Machine-learning estimates, not calculations

Formula, Method, Remark, Ideal work of separation [J/m^2]
InTe(110) [Fm-3m]/ZrO2(110) [Fm-3m] interface, ML-estimated r²SCAN+rVV10, this method failed a lab check: work of separation, 0.89
P6/mmm ThNi2(10-10) on Pm-3m LiTl(100), ML-estimated r²SCAN+rVV10, -, 2.22